According to ML-r²SCAN, orthorhombic gadolinium beryllium silicide (Gd2BeSi3) (Fmmm, no. 69) has a lowest plasmon of 16 eV.
According to ML-r2SCAN+rVV10, trigonal BiSnThBrF6 (P-31c, no. 163) has an estimated band gap with spin-orbit coupling of 1.5 eV.